Properties predicted by machine learning for materials that may not exist.

ML-r²SCAN+U and HSE06 gives trigonal zinc nickel beryllium fluoride ZnNiBeF₆ (space group P312) a frequency of the strongest IR mode of 677 cm⁻¹. ML-PBEsol+U gives monoclinic Ac₁₂La₄Ni₃Au₉S₃₂ (space group Cm) a frequency of the strongest IR mode of 203 cm⁻¹.